Pt3S2 (platinum sulfide) (space group #155)
functional: ML-r2SCAN meta-GGA
elastic constant (C12): 130 GPa